Estimates, from a fitted model

Columns: ML-estimated energy of formation [eV atom⁻¹]; ML-estimated volume per atom [Å³ per atom]
Na4US5: -1.5 22.8
ThV₂Ni₄Te₆O₂₃: -1.7 13.31
CsUTi₁₂Pb₄O₅: -1.3 16.67
Pu₀.₉₉Pt₀.₀₁O₂ (No. 225): -3.6 13.03
NpCu₃: -0.08 15.83
PuGe₃: -0.48 19.02
Fe2U2.95Zr0.05O19.75H15.5: -1.7 10.23
UCrO₆ (No. 14): -2.4 16.35